Machine-learning estimates for real and hypothetical materials:

compound, symmetry, system, functional, remark, result
orthorhombic SrCa3La4Zn4Ag4, Imm2, -, ML-r²SCAN, -, Drude plasma frequency 2.56 eV
AgSbTeO6, P-31c, -, ML-HSE06, -, ε∞ 3.66
tin dioxide (100)/ruthenium diantimonide (110) junction, -, -, ML-r²SCAN+rVV10, this method failed a lab check, work of separation W_sep 1.01 J/m²
amorphous W40Al26La23Zr11 oxynitride with 48% N, -, -, ML-r²SCAN+rVV10, a learned potential made the glass, tensile modulus 108 GPa
orthorhombic bismuth gold palladium sulfide (BiAuPdS3), P212121, antisite gold on the palladium sublattice (Au_Pd), ML-DD-RSH-CAM, further charges may be stable, acceptor ionization energy (0/-) 0.84 eV
PtV on amorphous HfO2, -, -, ML-r²SCAN, a learned potential made the glass, unrelaxed work of adhesion 2.92 J/m²
La0.8Hf0.2O1.6/InGaAs2, -, -, ML-r²SCAN with hybrid band edges, a learned potential made the glass; this method failed a lab check, "conduction band offset (CBO, La0.8Hf0.2O1.6 relative to InGaAs2) 2.83 eV"
monoclinic Cl3AgSb3, C2/m, -, ML-r²SCAN, -, bulk modulus B0 16.6 GPa
CsCoScF6, C2/m, -, ML-r²SCAN+U, -, shear modulus 18.7 GPa
AgCuInGaTe4, I-4, interstitial H, "an ML model of the study of a defect (r²SCAN+rVV10, against HSE06's band edges)", further charges may be stable, "defect formation energy for a midgap Fermi level, minimized over the allowed atomic chemical potentials 1.88 eV"
Mg2Er on 4H-SiC(000-1), -, -, ML-r²SCAN, -, areal energy density of the interface 0.96 J/m²
rhombohedral SrLi(NO2)3, R3, -, ML-r²SCAN, -, ε∞ 2.55
Ba2Al4GeSb, P-3c1, (01-13) surface, ML-r²SCAN, -, specific surface energy 0.56 J/m²
tetragonal ScAlCTe, P-4m2, at 300 K, ML-r²SCAN, -, isotope-pure lattice thermal conductivity (LTC) 15.7 W/(m·K)
amorphous Si49Sr34Al17 oxide, -, -, ML-r²SCAN+rVV10, a learned potential made the glass, tensile modulus 67 GPa
triclinic CaSiAs34S40, P1, -, ML-HSEsol, -, ΔEf -0.17 eV per atom